Surrogate-model predictions

[surrogate r²SCAN+rVV10] Er (10-11) with a Sc3InN (111) overlayer: interface separation energy = 2.8 J/m^2
[surrogate r²SCAN+rVV10] Fm-3m Ca(100) on I4/mmm Na2HgO2(001) (remark: this method failed a lab check: work of separation): interface separation energy = 0.94 J/m^2
[surrogate r²SCAN+rVV10] Sc2C (01-11) with a WSi2 (101) overlayer: interface separation energy = 2.68 J/m^2
[surrogate r²SCAN+rVV10] CuInS2 (103) with a Rh2P (110) overlayer (remark: this method failed a lab check: work of separation): interface separation energy = 1.64 J/m^2
[surrogate r²SCAN+rVV10] I41/amd WB(112) on Im-3m W(100): interface separation energy = 6.11 J/m^2
[surrogate r²SCAN+rVV10] NbPd3 (101) with an Os (0001) overlayer: interface separation energy = 5.33 J/m^2
[surrogate r²SCAN+rVV10] TiW (100) [bcc (100)] with a Pd (110) overlayer: interface separation energy = 5.31 J/m^2
[surrogate r²SCAN+rVV10] Ba2Bi2O5 (100) with a TiGe2 (111) overlayer (remark: this method failed a lab check: work of separation): interface separation energy = 1.11 J/m^2
[surrogate r²SCAN+rVV10] trigonal SiO2 (01-11) with a Mo5Si3 (110) overlayer (remark: this method failed a lab check: work of separation): interface separation energy = 2.07 J/m^2
[surrogate r²SCAN+rVV10] CdF2 (110) with a SrPd2 (110) overlayer (remark: this method failed a lab check: work of separation): interface separation energy = 2.26 J/m^2
[surrogate r²SCAN+rVV10] LaYO3 (100) with a NbIr (100) overlayer (remark: this method failed a lab check: work of separation): interface separation energy = 2.04 J/m^2
[surrogate r²SCAN+rVV10] Al4CO4 (010) with a SnO2 (101) overlayer: interface separation energy = 2.23 J/m^2
[surrogate r²SCAN+rVV10] YCu5 (0001) with an Au (111) overlayer: interface separation energy = 3.35 J/m^2
[surrogate r²SCAN+rVV10] Cmcm VB(010) on Pm-3m TbHg(110): interface separation energy = 3.42 J/m^2
[surrogate r²SCAN+rVV10] P63/mmc Tb(0001) on Cmcm MgTi2O5(001) (remark: this method failed a lab check: work of separation): interface separation energy = 2.36 J/m^2
[surrogate r²SCAN+rVV10] F-43m BP(110) on P31c Si3N4(10-10): interface separation energy = 3.18 J/m^2